Task: estimate the ML-r2SCAN+rVV10 result for BaWO₄(112) with a tetragonal GeO₂(110) overlayer (remark: this method failed a lab check).
Answer: ideal work of separation 0.97 J m-2

Task: estimate the ML-r2SCAN meta-GGA result for a pair of W_Ni and Ni_W antisite defects in NiPW (space group P6̄2m) (charge: 0).
Answer: energy required to interchange two atoms on nearby lattice sites 1.38 eV

Task: estimate the ML-r2SCAN meta-GGA result for crystalline Ti₃Mo deposited on a-ZrO₂ (remark: a learned potential made the glass).
Answer: rigid work of separation 4.48 J m-2

Q: What does ML-r2SCAN meta-GGA give for Lu3Si5 on GaAs(001)?
A: The specific interface energy γ_i is 0.10 J m-2.